Machine-learning estimates, not calculations

{"formula": "3C-SiC", "sg": "F-43m", "case": "Pt on Si's site next to S on C's site", "xc": "ML-HSE", "E_bind (positive if bound) for Fermi energy at the valence band edge [eV]": 0.19}
{"formula": "α-quartz SiO2", "sg": "P3221, no. 154", "case": "sulfur–niobium defect pair (S_O–Nb_Si)", "xc": "ML-HSE", "remark": "shallow levels aren't counted", "trap level Et − Ev (2+/1+) [eV]": 0.59}